Machine-learning estimates, not calculations

| Compound | System | Theory | Remark | Result |
|---|---|---|---|---|
| polar orthorhombic HfO2 | nearest-neighbour pair of Sc occupying one Hf site and Ta occupying one Hf site | ML-estimated HSE06 | - | binding energy evaluated at the conduction band's bottom -0.54 eV |
| 4H-SiC | Ge_Si-Zn_Si pair | surrogate HSE06 | shallow levels aren't counted | ε(+1/0) referenced to the valence band edge 0.02 eV |